formula  space group  case  method  remark  result
Ga solute in Al at 550 K  -  -  ML-r2SCAN  -  grain boundary segregation free energy -0.23 eV
single-layer MoSi2N4 contacted by Td-MoTe2  -  -  ML-r²SCAN+rVV10  -  unrelaxed work of adhesion 0.27 J/m^2
SrGaPt  P63/mmc  neutral gallium vacancy defect (VGa), at the Ga-rich extreme  ML-r2SCAN  -  formation energy E_f 1.42 eV
amorphous Si60Y32Mg8 oxide  -  -  ML-HSE06  a learned potential made the glass  predicted electronic band gap taking tail states into account 5.75 eV
Y6FeAs2  Pmc21  -  ML-r²SCAN+rVV10  -  predicted band-gap energy 0.00 eV
ScCd5Te6  Immm  -  ML-r2SCAN  -  ħω_p 2.58 eV
HgCa16Be15Te32  I-4m2  -  ML-HSEsol  -  predicted band-gap energy 1.90 eV
Sr2Zr2Fe2O9  P-3  -  ML-r2SCAN  -  predicted band-gap energy 2.29 eV
Na6Sn2Te7  C2/c  -  ML-r²SCAN+rVV10  -  bulk modulus K 18.0 GPa
amorphous Sn8S92  -  -  ML-r²SCAN+rVV10  a learned potential made the glass  mass density ρ_m 2.39 g/cc
Na5Pa2P5  C2/m  -  ML-r2SCAN  -  m_h* 1.83 m_0
La6Al2O  Fm-3m  (221) surface  ML-r2SCAN  -  surface energy σ 0.89 J/m^2
Cs2Rb4Ge2Te9Pb4  P63/m  -  ML-r²SCAN+rVV10  -  isotope-pure κ_ph at T = 300 K, averaged over directions (BTE, r2SCAN) 0.268 W m-1 K-1
amorphous Ge-Te-Si (44 at.% Te and 6 at.% Si, balance Ge)  -  -  an ML model of a learned potential  -  ρ_mass 5.11 g/cc
LaCdInTe3  Cmcm  -  ML-r²SCAN+rVV10  -  ΔE_f -0.95 eV per atom
single-layer Bi2Se3 contacted by Ru(0001)  -  -  ML-r²SCAN+rVV10  -  unrelaxed work of adhesion 2.11 J/m^2
RaSnV2O8  C2/c  -  ML-r2SCAN  -  clamped-ion dielectric permittivity ε(∞) 3.47
LiFe2Co  F-43m  -  ML-r2SCAN  -  predicted band-gap energy 0.00 eV
Sc6Ru5Au  Immm  -  ML-r2SCAN  -  ħω_p 5.34 eV
Ge2SbAs2S5  P-1  -  ML-r²SCAN+rVV10  -  predicted band-gap energy 1.15 eV
C2H7CeO8S  P-1  (012) facet  ML-r2SCAN  -  surface energy σ 0.35 J/m^2
SrMgCdSnS5  P4/mnc  -  ML-HSE06  -  clamped-ion dielectric permittivity ε(∞) 5.27
Tl6VTe5  C2/m  (131) facet  ML-r2SCAN  -  WF 4.39 eV
GaGe3  I-42d  (112) facet  ML-r2SCAN  -  surface energy σ 0.82 J/m^2
amorphous Se-Te-Sb (25 at.% Te and 22 at.% Sb, balance Se)  -  -  ML-r²SCAN+rVV10  a learned potential made the glass  modulus of elasticity 18.7 GPa
GaN(10-10) contacted by NiP  -  -  ML-r2SCAN  -  interfacial energy 1.55 J/m^2
c-BN(001) contacted by Er5Ga3  -  -  ML-r²SCAN with HSE06 band edges  this method failed a lab check; 4f levels left out  n-type Schottky barrier 3.24 eV
C12H21NO4  P1  -  ML-r2SCAN  -  static ε_r 3.63
4H-SiC(0001) contacted by YPt2  -  -  ML-r²SCAN with HSE06 band edges  this method failed a lab check  n-type Schottky barrier 1.65 eV
Rb2CuTaSe4  Fddd  -  ML-r2SCAN  -  bulk modulus K 17.4 GPa
TaRuAs  F-43m  arsenic vacancy defect (VAs)  ML-r²SCAN with HSE06 band edges  further charges may be stable  transition level ε(0/−1) measured from the VBM 0.79 eV
Ta3Ru gate electrode on amorphous Al2O3  -  -  ML-r2SCAN  a learned potential made the glass; this method failed a lab check  gate electrode EWF 3.91 eV